Predictions of a model fitted to DFT for real and hypothetical materials.

When Sn-terminated CaSnO₃(010) with an Al(111) overlayer is calculated with ML-r2SCAN+rVV10 (remark: this method failed a lab check), the work of separation (WoS) is 2.20 J/m2.
When a-Se₅₈As₄₂ is calculated with ML-r2SCAN with HSE06's shift (remark: a learned potential made the glass; this method failed a lab check), the predicted Tauc band gap is 1.54 eV.
When a dilute Ru solute in Ti in Pm-3n is calculated with ML-r2SCAN, the enthalpy of solution from the pure element is -0.93 eV.
When Ni₃RhSe₆ in R3, rhombohedral is calculated with ML-r2SCAN, the compression modulus is 97 GPa.